Machine-learning estimates (not first-principles results).

| crystal | symmetry | system | functional | surface energy [J/m²] |
|---|---|---|---|---|
| YZn5Mg4 | Cmmm | (010) surface | ML-r²SCAN | 0.87 |